Machine-learning estimates, not calculations

* film of body-centered cubic Mo(110) on monoclinic Pd5B2(100): surrogate r²SCAN+rVV10 separation work 4.1 J/m^2
* C2/m TaTe2(20-1) on Pnma ZrGe(001): surrogate r²SCAN+rVV10 separation work 0.9 J/m^2